Estimates, from a fitted model

For each compound: ML-estimated Hill shear modulus [gigapascals]; ML-estimated atomic volume [Å³]
Lu12Fe1.53Ni3.47: 24, 23.1
Tl0.25K0.75F: 14, 20.1
ZrPb2 (Fd-3m): 35, 24.4
Mn2Al7Pt: 74, 15.11
DyIn2SbP2: 29, 26.3
Zn2Cd: 31, 17.34
Sr2MnCu3O7: 50, 12.42
CrRhNi (Fm-3m): 90, 12.61
CaO2: 56, 12.15
Sr2Fe4B4Au2O17: 38, 11.84
ZrMg0.02Zn0.98Ni4 (F-43m): 74, 12.93
BSb0.7As0.3 (F-43m): 100, 16.36
Mn3Al1.6Ga0.4Si3O12: 90, 9.88
Ba2GeF6: 21, 17.09
Co0.97Zn0.03F2: 36, 11.63
Zr3Pt: 41, 20.4
PdW2: 110, 15.39
LiCdH4Cl3O2: 10, 14.43
O1.9091Sc0.6Zr0.4: 100, 11.45
Nd2(Sn2Ge)3 (P-62m): 26, 24.8
Mg2.7Hg0.3Sb0.995Bi0.995Te0.01: 16, 27.3
ZnH2: 16, 11.14
C0.8N0.2: 48, 10.00
KNi0.9Zn0.1F3: 42, 13.11